At the ML-r²SCAN+rVV10 level, HfZn7Te4Pd7Se21 (P-62m) shows an estimated energy band gap of 0.0 eV. According to ML-r²SCAN, AlHfAsO6 (#163) has a hole effective mass mh* of 2.8 m_e. According to ML-r²SCAN, Br in the Pt matrix (T = 400 K) has a ΔG_seg (bulk → GB) of -1.1 eV. According to ML-r²SCAN+rVV10 with HSE06 band edges, the TiN(110)/single-layer GaS junction (remark: this method failed a lab check) has a Schottky barrier height for electrons of 0.9 eV. According to ML-r²SCAN, the (114) surface plane of Nb14FeIr (#123) has a WF of 4.3 eV. At the ML-r²SCAN level, the (101) surface plane of PrMoO4Cl (#14) shows a surface energy per unit area of 0.4 J m-2. At the ML-r²SCAN+rVV10 level, Ba4ThSiI6O5 (#13) shows a heat of formation of -2.8 eV per atom. According to ML-r²SCAN, a neutral O vacancy in TaSi2AgB4O13 (Pm-3m) (O-rich) has an E_f of 5.6 eV. At the ML-r²SCAN+rVV10 level, Rb4Hf4Ag4S3O9 (#33) shows an average lattice thermal conductivity κL at 300 K without isotope scattering (Boltzmann transport equation, r2SCAN) of 0.8 W/mK. According to ML-HSE06+SOC, Al0.25Ga0.75As/AlAs0.875P0.125 on GaAs(001) (remark: this method failed a lab check) has a valence band step from AlAs0.875P0.125 to Al0.25Ga0.75As of 0.5 eV. At the ML-r²SCAN level, Ga2AlAsSe3 (#1) shows a r2SCAN electronic dielectric constant of 7.4. According to ML-r²SCAN+rVV10, amorphous Hf0.57Al0.26La0.17O0.549N0.824 (remark: a learned potential made the glass) has a Young modulus of 140 GPa. At the ML-r²SCAN+U level, the (112) surface plane of Ca7YNO7 (#5) (from the bulk band edges) shows an ionization energy of 3.0 eV. At the ML-r²SCAN+rVV10 level, amorphous Sb26Ge63Si11 (remark: a learned potential made the glass) shows a formation energy per atom of 0.2 eV per atom. According to ML-HSE06, BeZnTe2 (#7) has an optical dielectric constant of 7.0. According to ML-r²SCAN, amorphous Ge38Y32Co30 oxide (remark: a learned potential made the glass) has a static relative permittivity of 13.